Approximate values from a learned model for known or invented materials (not first-principles results):

- Y$_2$Cu$_2$Ti$_3$O$_{10}$ (Cmce), (010) face: ML-DFT (r2SCAN) ionization energy 5.7 eV
- BiSbO$_4$ (I4$_1$/amd), (001) face: ML-DFT (r2SCAN) ionization energy 6.7 eV
- CaMnO3 (I4/mcm), (100) surface: ML-r2SCAN+rVV10 ionization energy 6.4 eV
- LiErCl$_4$ (P2/c), (011) face: ML-r2SCAN+rVV10 (remark: 4f levels left out) ionization energy 8.1 eV
- ZrO$_2$ (Pbca), (210) face: ML-DFT (r2SCAN) ionization energy 7.0 eV
- Na$_2$FeTeO$_6$ (R3), (20-25) face: ML-r2SCAN+U ionization energy 5.6 eV
- Li$_2$CuVSe$_2$S$_2$ (P2$_1$), (10-1) face: ML-DFT (r2SCAN) ionization energy 5.1 eV
- Ga4GeS4 (I-4), (110) surface: ML-DFT (r2SCAN) ionization energy 6.0 eV